1. I$_{6}$LiS$_{2}$Sn$_{4}$ in Amm2, no. 38: ML-HSE06+D3 predicted band gap E$_{g}$ 0.00 eV
2. Ti5NiGa4 in P4/mmm: ML-r²SCAN bulk modulus K 131 GPa
3. C$_{19}$H$_{17}$LiO$_{19}$Zn$_{3}$ in P1, no. 1: ML-r2SCAN+rVV10 effective mass (holes) 15.8 m_0
4. Ni (111)/MgO (001) (rock salt type) stack: ML-r2SCAN+rVV10 with HSE06 band edges n-type SBH 3.54 eV
5. CoNi$_{2}$Y$_{2}$ in Immm, no. 71: ML-r²SCAN E$_{form}$ -0.25 eV atom⁻¹
6. LuPd$_{2}$Si in Pnma, no. 62: ML-r²SCAN E$_{form}$ -0.99 eV atom⁻¹
7. Pt (platinum), dilute Cu dopant: ML-r²SCAN solution enthalpy referenced to the pure solute element -0.45 eV
8. Al$_{3}$Sc (111)/Al-terminated LiAlO$_{2}$ (101) (γ-LiAlO2 type) stack: ML-r2SCAN+rVV10 with HSE06 band edges n-type SBH 2.50 eV